| compound | theory | interface energy [J m⁻²] |
|---|---|---|
| Pd2Ge–c-BN(001) interface | ML-r2SCAN meta-GGA | 5.06 |